Surrogate-model predictions

monoclinic zirconium oxide, Mn(i)-V(O) associate
functional: ML-estimated HSE
remark: shallow levels aren't counted
transition level above valence band (+2/+1): 3.47 eV

monoclinic hafnium dioxide, Ag(Hf)-Ag(Hf) associate
functional: ML-estimated HSE
remark: shallow levels aren't counted
transition level above valence band (-2/-3): 1.9 eV

rutile germanium oxide [P42/mnm], C(i)-Ge(O) associate
functional: ML-predicted HSE
remark: shallow levels aren't counted
transition level above valence band (+6/+4): 0.54 eV

wurtzite ZnO [P63mc], Mg on Zn's site next to P on O's site
functional: ML-estimated HSE
remark: shallow levels aren't counted
transition level above valence band (+3/+1): 0.46 eV